Estimates, from a fitted model

For each compound: ML-estimated lattice parameter [Å]; ML-estimated temperature of fusion [K]; ML-estimated volume per atom [Å^3]; ML-estimated bulk modulus [GPa]; ML-estimated formation enthalpy [eV atom⁻¹]
YAgAs$_2$ (P4/nmm, no. 129) 3.985 1373 20.3 80 -0.82
Be$_3$Fe$_4$Si$_3$Se$_{0.3}$S$_{0.7}$O$_{12}$ (P$\bar{4}$3n, no. 218) 9.17 1707 12.39 130 -2.45
Rb$_3$Li$_2$FeW$_4$O$_{16}$ (I$\bar{4}$2d, no. 122) 8.59 1169 14.83 59 -2.25
Sn$_{65}$Pt$_{23}$H$_{12}$ (Fm$\bar{3}$m, no. 225) 7.14 884 20.4 90 -0.33
Gd$_2$Pt$_{2.95}$Pd$_{0.1}$Ge$_3$ (R$\bar{3}$c, no. 167) 7.34 1689 18.61 140 -0.99
Ti$_2$SnSbNi$_2$ (I$\bar{4}$2d, no. 122) 6.296 1541 17.31 120 -0.59
Zr$_{4.89}$Ru$_{0.11}$Ge$_3$ (P6$_3$/mcm, no. 193) 8.22 2447 19.49 120 -0.91
I-4m2 RbSi3 9.28 968 25.9 33 -0.05
LiMg$_2$Zn (Fm$\bar{3}$m, no. 225) 7.09 769 18.42 39 -0.14
R-3m DySn5Mo6 6.39 1771 19.18 140 -0.14
PtGdTe (P2$_1$3, no. 198) 5.888 1844 24.3 90 -1.24
P63/mmc La2Sb3Ir 5.567 1802 26.6 80 -1.01
Nb$_{0.56}$B$_2$V$_{0.44}$ (P6/mmm, no. 191) 3.043 3072 8.47 270 -0.74
BeAgAs (F$\bar{4}$3m, no. 216) 5.568 1207 15.57 90 -0.08
Br$_3$Cl$_2$CuO$_2$Sr$_2$ (I4$_1$/acd, no. 142) 9.35 798 24.0 30 -1.81
V$_{2.2}$Mn$_{0.8}$Si (Pm$\bar{3}$n, no. 223) 7.22 1926 12.76 190 -0.47
B$_3$S$_7$ (I4/mmm, no. 139) 8.02 551 21.1 12 -0.42
R-3m Sm0.98La0.02 3.929 1349 33.4 37 -0.04
P63/mmc La2EuP3Pd3 4.284 1650 20.4 90 -1.35
MnGa$_{1.59}$Co$_{1.41}$ (F$\bar{4}$3m, no. 216) 5.664 1354 12.51 150 -0.27
K$_{23}$Sn$_9$Pd$_{12}$ (I$\bar{4}$2m, no. 121) 9.33 836 33.4 19 -0.30
Y$_{1.88}$Zn$_{0.12}$Ru$_2$O$_7$ (Fd$\bar{3}$m, no. 227) 10.53 1938 11.81 200 -2.46
Eu$_2$AgH$_3$O (I4/mmm, no. 139) 4.295 1101 14.41 52 -1.13
ErMn$_4$Al$_8$ (I4/mmm, no. 139) 8.96 1547 15.27 110 -0.33